These calculated values have been blurred a little, so none is exact

crystal & space group & system & theory & remark & result \\
\hline
HfO2 & Pca21 & Sr on Hf's site next to Ta on Hf's site & approximate HSE & the host may rearrange around Sr_Hf–Ta_Hf(+2); the host may rearrange around Sr_Hf–Ta_Hf(+1) & (+1/+2) CTL above the VBM 0.56 eV \\
indium gallium zinc oxide (InGaZnO$_{4}$) & P2/m, No. 10 & Mg-vacancy pair (MgZn–VGa), compositionally ordered alloy & approximate HSE & the host may rearrange around Mg_Zn–v_Ga(0) & (-3/0) CTL above the VBM 1.58 eV \\
diamond cubic Si & - & vacancy-vacancy pair (VSi–VSi) & approximate HSE & - & (-1/0) CTL above the VBM 1.12 eV \\
C & Fd-3m & As on C's site next to Ge on C's site & approximate HSE & As_C–Ge_C(-1) has rearranged away from the named sites; the host may rearrange around As_C–Ge_C(-1) & (-1/+1) CTL above the VBM 4.33 eV \\
hafnium zirconium oxide (HfZrO$_{4}$) & Pc, No. 7 & Sr atom occupying a Hf lattice site (SrHf), compositionally ordered alloy & approximate HSE & - & (-2/0) CTL above the VBM 1.43 eV \\
monoclinic ZrO2 & P21/c & Cl on O's site next to interstitial H & approximate HSE & - & (0/+2) CTL above the VBM 3.78 eV \\
hexagonal La$_{2}$O$_{3}$ & - & Zr-vacancy pair (ZrLa–VO) & approximate HSE & - & (-2/+1) CTL above the VBM 4.64 eV \\
α-quartz SiO$_{2}$ & - & O-O pair (O$_{i}$–O$_{i}$) & approximate HSE & - & (0/+1) CTL above the VBM 0.34 eV \\
tungstenite (WS$_{2}$) & P6$_{3}$/mmc, No. 194 & O-H pair (O$_{S}$–H$_{i}$) & approximate HSE & at or just beyond a band edge in HSE06 & (-1/0) CTL above the VBM 1.85 eV \\
α-Al$_{2}$O$_{3}$ & R$\bar{3}$c, No. 167 & C-vacancy pair (CAl–VO) & approximate HSE & C_Al–v_O(+3) may not be converged; C_Al–v_O can rearrange into a lower defect & (+1/+3) CTL above the VBM 2.81 eV \\
anatase TiO$_{2}$ & I4$_{1}$/amd, No. 141 & Al atom occupying a Ti lattice site (AlTi) & approximate HSE & the host may rearrange around Al_Ti(+1) & (0/+1) CTL above the VBM 0.08 eV \\
beta-Ga2O3 & C2/m & Hf on Ga's site next to S on O's site & approximate HSE & Hf_Ga–S_O(+5) may not be converged; the host may rearrange around Hf_Ga–S_O(+5) & (+3/+5) CTL above the VBM 0.7 eV \\
β-Si3N4 & P63/m & B on Si's site next to a vacancy of N & approximate HSE & B_Si–v_N(-2) has rearranged away from the named sites & (-2/0) CTL above the VBM 5.23 eV \\
wurtzite GaN & P6$_{3}$mc, No. 186 & Li-Mg pair (LiGa–MgGa) & approximate HSE & - & (-2/-1) CTL above the VBM 0.83 eV \\